Estimates, from a fitted model

# ML-estimated band gap [eV]; ML-estimated volume per atom [Å³]; ML-estimated optical dielectric constant
Al0.82Fe1.18O3 (R-3c, No. 167): 2.28, 9.83, 4.70
Se0.99S0.01: 1.93, 27.6, 8.8
potassium germanium bromide (R3m, No. 160): 2.78, 33.8, 4.08
Mg2InAsN4: 2.96, 12.72, 4.66
Cu2CdInS4: 1.47, 21.2, 6.8
NaSbSe2O7: 4.23, 14.17, 3.36
Ag2Cd0.8Ba0.2GeTe4: 0.77, 30.9, 10.7
In0.04Ga0.9As0.96P0.1: 1.42, 22.7, 10.9
niobium trichloride: 1.20, 22.5, 6.0
K3Tb(AsS4)2: 2.24, 27.5, 4.32
Se0.99O0.01: 1.92, 27.5, 8.8
Cs2S0.99Se0.01: 3.25, 40.3, 3.76
Ba1.5Sr0.5Sc2O5 (Pbam, No. 55): 4.91, 15.01, 3.96
SiS4GaAg: 3.44, 21.4, 5.4
Mg0.5Ca0.5H2O2: 6.51, 9.36, 2.57
CuBiO3: 1.14, 13.21, 8.3